ML-r2SCAN+rVV10 gives BaPb3Se4 [Pm-3m, #221] an E_coh of 3.83 eV atom⁻¹. ML-r²SCAN predicts that Y8VCu3Te4S5 [P-3m1, #164] has an E_coh of 5.09 eV atom⁻¹. ML-r²SCAN gives Dy3Pt7Ge4 [C2/m] an E_coh of 5.86 eV atom⁻¹. ML-r²SCAN predicts that Na4Hf2Ti3O12 [Cm] has an E_coh of 6.20 eV atom⁻¹. ML-r²SCAN predicts that BaPrScZrO6 [R3] has an E_coh of 6.95 eV atom⁻¹. ML-r²SCAN predicts that Lu6Mg3Co2Si8P10 [P3m1, #156] has an E_coh of 4.69 eV atom⁻¹. ML-r²SCAN gives Y3ScAu4 [P4/mmm, #123] an E_coh of 4.67 eV atom⁻¹. ML-r²SCAN gives Os3ZnSb12 [R-3, #148] an E_coh of 3.55 eV atom⁻¹. ML-r2SCAN+rVV10 predicts that Ca5Si2Bi2 [Cm, #8] has an E_coh of 3.60 eV atom⁻¹. ML-r²SCAN predicts that monoclinic Cu3SbS3 has an E_coh of 3.55 eV atom⁻¹. ML-r2SCAN+rVV10 gives Zn2H27C25S2N5O11 [R3m] an E_coh of 4.81 eV atom⁻¹. ML-r²SCAN gives FeCo4Ni3 [I4/mmm, #139] an E_coh of 4.71 eV atom⁻¹.